ML estimates for materials that may not exist:

Ba3U4O12 [C2/m], neutral O monovacancy (VO), O-rich | ML-r2SCAN+U | E_f 5.63 eV
MgSi2O5 [C2/c], evaluated at temperature T = 300 K | ML-r2SCAN | κL (isotopically pure) 14.8 W/m-K
a-Sn0.8B0.2O1.38N0.35/4H-SiC | ML-r2SCAN with hybrid band edges (remark: a learned potential made the glass; this method failed a lab check) | conduction band lineup (Sn0.8B0.2O1.38N0.35 measured from 4H-SiC) -1.15 eV
non-crystalline germanium-antimony-tellurium-selenium (11 at.% Ge, 15 at.% Sb, 17 at.% Te and 57 at.% Se) | ML-r2SCAN+rVV10 (remark: a learned potential made the glass) | Young's modulus of elasticity 16.9 GPa
Re (0001) bonded to B-terminated MgB2 (10−14) (aluminium diboride type) | ML-r2SCAN+rVV10 (remark: this method failed a lab check) | work of separation 3.51 J m⁻²
amorphous C67Ta33 oxide | ML-r2SCAN+rVV10 (remark: a learned potential made the glass) | density ρ 4.73 g/cm³
non-crystalline (La0.7Sc0.3)2O3 | ML-r2SCAN+rVV10 (remark: a learned potential made the glass) | energy of formation -3.72 eV per atom
a-SiO2/a-HfO2 (oxide layer: 75% Ca + 25% Gd) | ML-r2SCAN (remark: a learned potential made the glass; this method failed a lab check; the HfO2 is largely crystalline) | gate threshold voltage shift -0.781 V